Surrogate-model predictions

Calculations on Ba3SnO(100) with a MgAg(111) overlayer with ML-estimated r2SCAN+rVV10 yield a work of separation of 1.52 J/m².
Calculations on Cmcm TiSi2(021) on I-42d CuBSe2(101) with ML-estimated r2SCAN+rVV10 (remark: this method failed a lab check: work of separation) yield a work of separation of 1.61 J/m².
With ML-estimated r2SCAN+rVV10, we obtain for HfH2(112) with a Zr2Si(001) overlayer a work of separation of 2.84 J/m².
Calculations on AuBr(001) with an Ag2F(01-11) overlayer with ML-estimated r2SCAN+rVV10 (remark: this method failed a lab check: work of separation) yield a work of separation of 0.38 J/m².
With ML-estimated r2SCAN+rVV10, we obtain for Ce(111) on Si2N2O(010) (sinoite structure) (remark: this method failed its lab check) a work of separation of 2.7 J/m².
With ML-estimated r2SCAN+rVV10, we obtain for 6H SiC(0001)B with a HfB2(0001) overlayer (remark: this method failed a lab check: work of separation) a work of separation of 6.39 J/m².
Calculations on CuGaSe2(101) with a TiH2(101) overlayer with ML-estimated r2SCAN+rVV10 (remark: this method failed a lab check: work of separation) yield a work of separation of 1 J/m².
Calculations on Pd2Si(10-10) with a hexagonal Co(0001) overlayer with ML-estimated r2SCAN+rVV10 yield a work of separation of 3.44 J/m².
With ML-estimated r2SCAN+rVV10, we obtain for HfTe3(001) with a Nb3Au(100) overlayer a work of separation of 2.17 J/m².
With ML-estimated r2SCAN+rVV10, we obtain for ZrGe(110) with a HfRu(110) overlayer a work of separation of 3.06 J/m².
Calculations on Pm-3n V3Sb(111) on P-3m1 PtTe2(0001) with ML-estimated r2SCAN+rVV10 yield a work of separation of 2.43 J/m².
Calculations on RuSi(110) with an orthorhombic SrZrO3(001) overlayer with ML-estimated r2SCAN+rVV10 yield a work of separation of 1.68 J/m².
Calculations on LaYO3(001) with a Ni3Si(110) overlayer with ML-estimated r2SCAN+rVV10 (remark: this method failed a lab check: work of separation) yield a work of separation of 2.21 J/m².
Calculations on TiAl(101) on TiN(110) (rock salt structure) with ML-estimated r2SCAN+rVV10 (remark: this method has passed no lab check, and failed one on pairs that react) yield a work of separation of 3.48 J/m².
With ML-estimated r2SCAN+rVV10, we obtain for Sr(001) deposited on IrO2(101) (remark: this method has passed no lab check, and failed one on pairs that react) a work of separation of 2.9 J/m².
Calculations on SrF2(110) with a V3B2(201) overlayer with ML-estimated r2SCAN+rVV10 (remark: this method failed a lab check: work of separation) yield a work of separation of 0.92 J/m².
Calculations on PrMg2(110) with an YCu5(11-21) overlayer with ML-estimated r2SCAN+rVV10 yield a work of separation of 2.46 J/m².
Calculations on SiO2(001) [I-42d] with a MgTe2(110) overlayer with ML-estimated r2SCAN+rVV10 yield a work of separation of 2.03 J/m².
With ML-estimated r2SCAN+rVV10, we obtain for Fm-3m RbI(100) on Fm-3m MgS(100) a work of separation of 0.28 J/m².
With ML-estimated r2SCAN+rVV10, we obtain for Hf3Si2(100) with a TmAu(110) overlayer a work of separation of 2.82 J/m².
Calculations on RuIn3(101) with a Li2Se(110) overlayer with ML-estimated r2SCAN+rVV10 yield a work of separation of 0.79 J/m².
With ML-estimated r2SCAN+rVV10, we obtain for YSe(100) with a HfN(100) overlayer a work of separation of 0.92 J/m².
Calculations on RuAs2(010) with a Hf3Te2(001) overlayer with ML-estimated r2SCAN+rVV10 (remark: this method failed a lab check: work of separation) yield a work of separation of 0.41 J/m².
Calculations on Cu3VS4(100) with a Cr5B3(001) overlayer with ML-estimated r2SCAN+rVV10 (remark: this method failed a lab check: work of separation) yield a work of separation of 3.11 J/m².